amorphous W27Fe46B20Te7 | ML-r2SCAN (remark: a learned potential made the glass) | ΔE_form: 0.18 eV/atom
H3 K2 Rb1 (Immm, No. 71) | ML-r2SCAN | shear modulus: 9.6 GPa
Y0.5Bi0.5ScO3/K0.5Ag0.5TaO3 heterojunction, coherently strained to (001)-oriented SrZr0.75Hf0.25O3 | an ML model of a dielectric-dependent hybrid+SOC (remark: this method failed a lab check) | valence-band offset (first layer minus the second layer): 0.41 eV
rhombohedral Sr3P2O8(01-15)/hexagonal MoTe2(0001) | ML-r2SCAN+rVV10 with HSE06 band edges | valence-band offset (film minus the substrate): -2.65 eV
amorphous Sb38Se6Si56 | ML-r2SCAN (remark: a learned potential made the glass) | dielectric constant κ (static): 19.1
Al1 Cu4 In3 Se8 (P1, No. 1), H in an interstitial position (H_i) | an ML model of the study of a defect (r2SCAN+rVV10, against HSE06's band edges) (remark: further charges may be stable) | defect formation energy for a midgap Fermi level, minimized over the allowed atomic chemical potentials: 1.61 eV
La4SiTeS2 (P2/m), neutral La vacancy, La-rich | ML-r2SCAN+rVV10 | defect formation enthalpy ΔHf: 3.36 eV
BaCa2Si3O9 (P-1) | ML-r2SCAN | static dielectric constant κ: 9.2
Bi2SiSe5 (C2/m), (31-2) surface | ML-r2SCAN+rVV10 | surface energy: 0.30 J/m²
Ag1 B1 Te2 (R3c, No. 161) | ML-HSE06 | high-frequency relative permittivity: 6.94
Be3 C4 La7 P1 Sb4 (P3m1, No. 156) | ML-r2SCAN+rVV10 | estimated bandgap: 0.00 eV
tetragonal SnO2(101) with a cubic Au(110) overlayer, lattice match 2 | ML-r2SCAN+rVV10 with HSE06 band edges (remark: this method failed a lab check) | φBn: 0.19 eV
O5 Sm2 V1 (Pnma, No. 62), (102) slab, from the bulk band edges | ML-HSE06 (remark: 4f levels left out) | ionization potential (IP): 5.63 eV
HfSe3 (Cmcm), (170) surface, from the bulk band edges | ML-HSE06 | ionization potential (IP): 5.56 eV
Cd2 Ni3 Pb1 (Pcca, No. 54), (012) slab | ML-RPBE | hydrogen adsorption energy calculated with the RPBE functional: -0.44 eV
Ba2 Ca2 Cl1 F7 (P21/m, No. 11), (010) slab, from the bulk band edges | ML-r2SCAN+U | ionization potential (IP): 7.73 eV
Zr (P6/mmm, No. 191), dilute Sc impurity | ML-r2SCAN | dissolution energy from the elemental solute: -0.03 eV
amorphous Se29Te28Ga23Si20 | ML-r2SCAN+D3 (remark: a learned potential made the glass) | energy of formation per atom: -0.29 eV/atom
Ga1 In1 Pd1 Sr1 (R3m, No. 160) | ML-r2SCAN | ħω_p: 5.13 eV
interface between ScCu and InAs(110) | ML-r2SCAN with HSE06 band edges (remark: this method failed a lab check) | φBn: -0.58 eV
Li2 Ni1 P3 (Pnma, No. 62), (100) slab | ML-r2SCAN | surface energy: 0.57 J/m²
Al3 Cu1 Hf1 Sc1 (P-3m1, No. 164) | ML-r2SCAN | ħω_p: 3.17 eV
VF2 (P-3m1), (10-18) surface | ML-r2SCAN+U | surface energy: 0.69 J/m²
Co2 Fe1 O6 W1 (P1, No. 1) | ML-r2SCAN+U (remark: without LO-TO splitting) | maximum zone-center phonon frequency (no LO-TO splitting): 785 1/cm